ML-r2SCAN meta-GGA gives La3MgZn in Cmcm a plasma frequency of 2.62 eV.
ML-HSE06 hybrid DFT predicts that a nickel-for-gallium substitution in AgCuGa$_{2}$O$_{4}$ in P$\bar{6}$m2, #187 (remark: further charges may be stable) has a (+1/0) defect level above the top of the valence band of 0.05 eV.
ML-r2SCAN meta-GGA predicts that the neutral oxygen vacancy in GeO$_{4}$Sr$_{2}$ in Cmce, #64 (O-rich conditions) has an E$_{form}$ of 4.98 eV.
ML-r²SCAN+U+rVV10 gives BC$_{5}$F$_{2}$O$_{5}$Ti in Fdd2, #43 an average electron effective mass of 8.6 m_0.
ML-HSE06 hybrid DFT gives GaInK$_{2}$Sn$_{4}$ in Cc, #9 an estimated bandgap of 0.73 eV.
an ML model of a dielectric-dependent hybrid + spin-orbit coupling predicts that a Na$_{0.5}$Ag$_{0.5}$TaO$_{3}$/PbZr$_{0.75}$Ti$_{0.25}$O$_{3}$ heterostructure, (001) orientation, at the in-plane lattice constant of SrSnO$_{3}$ (remark: this method failed a lab check) has a valence band offset ΔE$_{v}$ (positive if lower in PbZr$_{0.75}$Ti$_{0.25}$O$_{3}$) of -0.51 eV.
ML-r2SCAN meta-GGA gives InLaTe$_{3}$ in Pnma, #62 an ε$_{∞}$ of 12.3.
ML-r²SCAN+rVV10, from the Fermi surface gives S$_{6}$TaTl$_{2}$V$_{2}$ in R32, #155 a direction-averaged plasma frequency of 1.19 eV.
ML-r²SCAN+rVV10 gives the neutral arsenic vacancy in As$_{3}$Pd$_{5}$ in Imm2, #44 (As-rich conditions) an E$_{form}$ of 1.20 eV.
ML-HSE06 + spin-orbit coupling predicts that an In$_{0.1875}$Al$_{0.8125}$As/Cd$_{0.4375}$Mg$_{0.5625}$S heterostructure, (001) orientation, at the in-plane lattice constant of InP (remark: this method failed a lab check) has a valence band offset ΔE$_{v}$ (positive if lower in Cd$_{0.4375}$Mg$_{0.5625}$S) of 1.61 eV.
ML-r²SCAN+rVV10 with HSE06 band edges predicts that cubic BN (100)/tetragonal La$_{2}$O$_{2}$Te (101) has a valence band offset ΔE$_{v}$ (positive if lower in La$_{2}$O$_{2}$Te) of -0.88 eV.
ML-r2SCAN meta-GGA gives an amorphous SiO$_{2}$/HfO$_{2}$ stack with an oxide layer whose cations are 75% terbium and 25% beryllium (remark: a learned potential made the glass; this method failed a lab check; the HfO2 is largely crystalline) a ΔV$_{th}$ of -0.330 V.
ML-r²SCAN+rVV10 predicts that Se-P-As-S glass (20 at.% P, 11 at.% As and 11 at.% S, balance Se) (remark: a learned potential made the glass) has a formation energy of -0.02 eV atom⁻¹.
ML-HSE06 hybrid DFT predicts that CuHfScSe$_{4}$ in Imma, #74 has an estimated bandgap of 0.59 eV.
ML-r²SCAN with HSE06 band edges gives the LaPt$_{2}$/GaN (10$\bar{1}$0) interface (remark: this method failed a lab check) an n-SBH of 1.47 eV.
ML-r²SCAN+U predicts that BiCo$_{3}$O$_{16}$P$_{4}$ in Pm, #6 has a bulk modulus K of 58 GPa.
ML-r²SCAN+rVV10 with HSE06 band edges predicts that Al (111) deposited on ZnAl$_{2}$O$_{4}$ (001) has an n-SBH of 1.74 eV.
ML-HSE06 hybrid DFT gives a titanium-for-oxygen substitution in Mg$_{2}$O$_{3}$Sr in Immm, #71 (remark: further charges may be stable) a (0/−1) defect level above the top of the valence band of 3.85 eV.
ML-r²SCAN+rVV10 predicts that Ir$_{2}$MgTa$_{2}$Te$_{8}$ in Cm, #8 has a formation energy of -0.43 eV atom⁻¹.
ML-r²SCAN+rVV10 gives BaRhSb in P213 an estimated bandgap of 0.00 eV.
ML-r²SCAN+rVV10 predicts that Bi (0001) deposited on BaWO$_{4}$ (001) (remark: this method failed a lab check) has an ideal work of separation (W$_{sep}$) of 0.28 J/m².
ML-r2SCAN meta-GGA predicts that AmIn$_{2}$O$_{6}$Pr in Fm$\bar{3}$m, #225 (remark: 4f levels left out) has an estimated bandgap of 0.47 eV.
ML-r²SCAN+rVV10 with HSE06 band edges predicts that orthorhombic BiGaO$_{3}$ (100)/orthorhombic Bi$_{2}$GeO$_{5}$ (100) has a valence band offset ΔE$_{v}$ (positive if lower in Bi$_{2}$GeO$_{5}$) of 0.60 eV.
ML-r²SCAN+U gives CrO$_{24}$Sb$_{3}$V$_{6}$ in R3, #146 (T/K = 300) an isotopically pure κ$_{ph}$ of 2.03 W m⁻¹ K⁻¹.